{"formula": "junction between Y0.5Bi0.5ScO3 and NaNbO3 (substrate: SrTiO3(001))", "xc": "an ML model of a dielectric-dependent hybrid with spin–orbit coupling", "remark": "this method failed a lab check", "conduction-band edge of the second layer above that of the first layer [eV]": -1.8}
{"formula": "K0.5Na0.5NbO3/LaAl0.25Sc0.75O3 on KTa0.5Sb0.5O3(001)", "xc": "an ML model of a dielectric-dependent hybrid with spin–orbit coupling", "remark": "this method failed a lab check", "conduction-band edge of the second layer above that of the first layer [eV]": 3.2}
{"formula": "junction between La0.5Bi0.5Lu0.5Y0.5O3 and LaSc0.25In0.75O3 (substrate: LaScO3(001))", "xc": "an ML model of a dielectric-dependent hybrid with spin–orbit coupling", "remark": "this method failed a lab check", "conduction-band edge of the second layer above that of the first layer [eV]": 0.8}
{"formula": "junction between β-Al0.5In0.25Ga1.25O3 and β-Al1.5In0.25Ga0.25O3 (substrate: β-In0.25Ga1.75O3(001))", "xc": "an ML model of a dielectric-dependent hybrid with spin–orbit coupling", "remark": "this method failed a lab check", "conduction-band edge of the second layer above that of the first layer [eV]": 0.6}